# Output of a DFT surrogate for known or invented materials

## NbZn3 on CdSe(000-1)
ML-r²SCAN results
interface energy: 0.65 J/m²

## MoNi3/AlGaN2(10-10) stack
ML-r²SCAN results
interface energy: 2.14 J/m²

## Cd on ZnO(10-10)
ML-r²SCAN results
interface energy: 0.71 J/m²

## Rh/GaAs(001) stack
ML-r²SCAN results
interface energy: 0.03 J/m²

## LaCu2 on 6H-SiC(0001)
ML-r²SCAN results
interface energy: 1.25 J/m²

## RuAl/c-BN(110) stack
ML-r²SCAN results
interface energy: 3.82 J/m²

## ScGa/InGaAs2(001) stack
ML-r²SCAN results
interface energy: -0.48 J/m²

## BeCu/CdSe(0001) stack
ML-r²SCAN results
interface energy: 0.87 J/m²